Within ML-r²SCAN, a (110) slab of cubic Co2FeN (cobalt iron nitride) in Fm-3m is found to have an adsorption energy of H2O by r2SCAN of -0.6 eV. Within ML-r2SCAN with HSE06 band edges, the Mg_Ga defect in monoclinic RbGaCr2O8 (rubidium gallium chromium oxide) in C2/m (remark: further charges may be stable) is found to have a transition level above valence band (0/-1) of 1.1 eV. triclinic PdIrSe6 (palladium iridium selenide) in P-1 was studied in ML-HSE, where its predicted band gap equals 0.0 eV. Within ML-r²SCAN, monoclinic SrGe(PO4)2 in C2/c is found to have a hole mass of 2.8 m_e. A (102) slab of tetragonal YRhBiO (yttrium rhodium bismuth oxide) in P4/nmm was studied in ML-RPBE, where its adsorption energy of H by RPBE equals -0.2 eV. Within ML-r2SCAN with HSE06 band edges, V on Co's site in Co2O3 in R-3c (remark: further charges may be stable) is found to have a transition level above valence band (0/-1) of 3.0 eV. Within ML-r2SCAN with HSE06 band edges, the Li_Zn defect in tetragonal ordered ZnIn0.5Al0.5S2 in I-4 (under the most favorable growth conditions for the defect) (remark: further charges may be stable) is found to have a formation energy with Fermi level in mid gap of -0.2 eV. Within ML-r2SCAN+rVV10, a (110) slab of orthorhombic Cs4PdAg2Cl2 (cesium palladium silver chloride) in Cmmm is found to have a surface energy of 0.3 J/m2. Within ML-r2SCAN+rVV10, triclinic SrCaGeSb2 in P1 (at a temperature of 300 K) is found to have an isotopically pure lattice thermal conductivity of 1.4 W/(m K). Within ML-r²SCAN, cubic Sr-Mg-Cd compound Sr6Mg23Cd in Fm-3m is found to have an energy of formation of -0.1 eV/atom. Within ML-r²SCAN, a (110) slab of orthorhombic Cs2CdTe2 (cesium cadmium telluride) in Ibam is found to have a surface energy of 0.1 J/m2. Within ML-r²SCAN, Al and Ti on each other's sites in orthorhombic Ti6AlC4 (titanium aluminum carbide) in Cmcm (charge: 0) is found to have an energy to exchange two nearby atoms of 2.9 eV. amorphous Al0.44Si0.42Zr0.14Ox was studied in ML-r2SCAN+rVV10 (remark: a learned potential made the glass), where its formation energy equals -3.1 eV/atom. CaSnO3/LaAl0.25Sc0.75O3 on Ba0.5Ca0.5TiO3(001) was studied in an ML model of a dielectric-dependent hybrid with spin–orbit coupling (remark: this method failed a lab check), where its hole barrier from the first layer into the second equals -0.9 eV. Within ML-r²SCAN, tetragonal SrInBTe4 in P4/nbm is found to have a mean lattice thermal conductivity with one isotope of each element at 300 K by the Boltzmann equation in r2SCAN of 1.4 W/(m K). Tb3ScIn8S12 in C2/m was studied in ML-r²SCAN, where its static permittivity equals 48. monoclinic Ta-Nb-Pd compound Ta2Nb5Pd5 in C2/m was studied in ML-r²SCAN, where its predicted band gap equals 0.0 eV. Within ML-r²SCAN, a (100) slab of monoclinic CaLuSi2 (calcium lutetium silicide) in P21/m is found to have a work function of 2.4 eV. the junction between Na0.5K0.5TaO3 and KSb0.5Nb0.5O3, pseudomorphic on SrTiO3(001) was studied in an ML model of a dielectric-dependent hybrid with spin–orbit coupling (remark: this method failed a lab check), where its electron barrier from the first layer into the second equals 0.6 eV. LaC2/BeTe(001) was studied in ML-r²SCAN, where its interface energy equals -0.6 J/m². the (IO)2SO4 bilayer was studied in ML-r2SCAN+rVV10 (remark: this method failed a lab check), where its work of separation equals 0.27 J/m². The Al_Cd defect in tetragonal CaCdTe2 (calcium cadmium telluride) in I-42d was studied in ML-r2SCAN+rVV10 with HSE06 band edges (remark: further charges may be stable), where its transition level above valence band (0/-1) equals 2.5 eV. A (100) slab of tetragonal SnTiO4 (tin titanium oxide) in I-4 was studied in ML-r2SCAN+rVV10, where its ionization energy equals 8.4 eV. A neutral Lu vacancy in Lu9In3Ge8 in Amm2 (Lu-rich) was studied in ML-r²SCAN, where its defect formation energy equals 2.5 eV. crystalline Hf3Cr/amorphous SiO2 was studied in ML-r²SCAN (remark: a learned potential made the glass), where its unrelaxed work of separation equals 3.4 J/m². Within ML-r2SCAN+rVV10, cubic Tc-Fe-In compound TcFeIn(110) surface in F-43m is found to have a work function of 4.5 eV. Cobalt vacancy diffusion in hexagonal CoSi (cobalt silicide) in P6/mmm (path: the easiest) was studied in ML-r2SCAN on a learned potential's paths, where its migration barrier equals 2.3 eV. Within ML-r²SCAN, ScZn/CdS(0001) is found to have an interface energy of -1.7 J/m². Within ML-r²SCAN, orthorhombic Sr-La-Ag-Au compound SrLaAgAu in Amm2 is found to have a plasma frequency of 3.5 eV. rhombohedral La4Y6Se5O5 in R3m was studied in ML-r²SCAN, where its bulk modulus equals 90 GPa. the junction between GaSb0.6875As0.3125 and Ga0.375Al0.625Sb, pseudomorphic on GaSb(001) was studied in ML-HSE06 with spin–orbit coupling (remark: this method failed a lab check), where its hole barrier from the first layer into the second equals 0.2 eV. Within ML-r2SCAN with HSE06 band edges, LaPt2/Ga2AsSb(110) (remark: this method failed a lab check) is found to have an electron barrier of 0.1 eV.